Machine-learning estimates, not calculations

* P-3m1 SiTe2(10-10) on Pm-3m CuAu3(110): ML-predicted r2SCAN+rVV10 interfacial work of separation 1.24 J/m2
* TiGa3(101) on top of aluminum nitride (11-20): ML-predicted r2SCAN+rVV10 (remark: this method failed a lab check: work of separation) interfacial work of separation 1.75 J/m2
* niobium(110) on top of cobalt(II) fluoride (100): ML-predicted r2SCAN+rVV10 (remark: this method failed a lab check: work of separation) interfacial work of separation 2.55 J/m2
* LaRu2(110) on top of Bi2In4S9(100): ML-predicted r2SCAN+rVV10 (remark: this method failed a lab check: work of separation) interfacial work of separation 1.65 J/m2